At the ML-r2SCAN level, orthorhombic CaO₆Ra₃Rh (Pma2, no. 28) shows an estimated band gap E_g of 0.2 eV.

According to ML-r²SCAN+rVV10, La6As3P2Se (C2/m) has an estimated band gap E_g of 0.0 eV.

According to ML-r²SCAN+rVV10, hexagonal KPSn (P6₃mc, no. 186) has an estimated band gap E_g of 1.1 eV.

At the ML-r²SCAN+rVV10 level, monoclinic AuSb (P2₁/c, no. 14) shows an estimated band gap E_g of 0.0 eV.

At the ML-r2SCAN level, Ga3Pd8Pt6 (C2/m) shows an estimated band gap E_g of 0.0 eV.

According to ML-r2SCAN, monoclinic Cu₄S (P2/m, no. 10) has an estimated band gap E_g of 0.0 eV.

According to ML-r2SCAN, orthorhombic As₅C₃Ge (Pccn, no. 56) has an estimated band gap E_g of 0.0 eV.

According to ML-r2SCAN, Ho3Mn3FeCo10 (Pmmm) (remark: 4f levels left out) has an estimated band gap E_g of 0.0 eV.

According to ML-r²SCAN+rVV10, triclinic GeLiSbTe₃ (P1, no. 1) has an estimated band gap E_g of 0.4 eV.

According to ML-r2SCAN, tetragonal Hf₃Ru₂Zr₃ (I4̄2m, no. 121) has an estimated band gap E_g of 0.0 eV.

According to ML-r2SCAN, orthorhombic BiTeU (Imm2, no. 44) has an estimated band gap E_g of 0.0 eV.

According to ML-r²SCAN+rVV10, monoclinic Ca₅Ga₃MgN₁₂Nb₃ (Pc, no. 7) has an estimated band gap E_g of 2.9 eV.

According to ML-r2SCAN, tetragonal Ag₂CuZn₅ (I4/mmm, no. 139) has an estimated band gap E_g of 0.0 eV.

At the ML-r2SCAN level, orthorhombic CsF₉KSSm (Pnma, no. 62) (remark: 4f levels left out) shows an estimated band gap E_g of 5.0 eV.

According to ML-r²SCAN+U+rVV10, trigonal BrGaGd (P3̄m1, no. 164) has an estimated band gap E_g of 0.0 eV.

According to ML-r2SCAN, hexagonal Al₃AuLa₂ (P6₃/mmc, no. 194) has an estimated band gap E_g of 0.0 eV.

According to ML-r2SCAN, HfIrPdZn (I-4m2) has an estimated band gap E_g of 0.0 eV.

According to ML-r²SCAN+rVV10, tetragonal As₂BiInLa₄Si (I4/mmm, no. 139) has an estimated band gap E_g of 0.0 eV.

According to ML-r²SCAN+rVV10, triclinic F₆GeRb (P1̄, no. 2) has an estimated band gap E_g of 2.6 eV.

According to ML-r2SCAN, orthorhombic RhSSbTe₂ (Pnma, no. 62) has an estimated band gap E_g of 0.2 eV.

At the ML-r2SCAN level, tetragonal FeGaHfMn (P4mm, no. 99) shows an estimated band gap E_g of 0.0 eV.

According to ML-r2SCAN, monoclinic AlRuTi₆ (C2/m, no. 12) has an estimated band gap E_g of 0.0 eV.

According to ML-r2SCAN, Cu5ZnAg2 (P4/nmm) has an estimated band gap E_g of 0.0 eV.

At the ML-r2SCAN level, cubic Al₄ScTa (F4̄3m, no. 216) shows an estimated band gap E_g of 0.0 eV.

At the ML-r²SCAN+rVV10 level, triclinic RbCON₄H (P1̄, no. 2) shows an estimated band gap E_g of 4.1 eV.

According to ML-r2SCAN, orthorhombic RaSe₇Y₄ (Pmmn, no. 59) has an estimated band gap E_g of 1.2 eV.

According to ML-r2SCAN, tetragonal CuHfNi₂ (I4/mmm, no. 139) has an estimated band gap E_g of 0.0 eV.

At the ML-r²SCAN+rVV10 level, tetragonal SnTe₃Y₄ (I4/mmm, no. 139) shows an estimated band gap E_g of 0.0 eV.

According to ML-r²SCAN+rVV10, monoclinic Br₄Hf (P2/c, no. 13) has an estimated band gap E_g of 3.4 eV.

At the ML-r2SCAN level, orthorhombic Cu₃RuTi₉Zn₅ (Pmmn, no. 59) shows an estimated band gap E_g of 0.0 eV.

At the ML-r²SCAN+U level, tetragonal BaMn₂O₅Pr (P4/mmm, no. 123) (remark: 4f levels left out) shows an estimated band gap E_g of 0.0 eV.

According to ML-PBEsol, triclinic AcBaO₃ (P1̄, no. 2) has an estimated band gap E_g of 2.6 eV.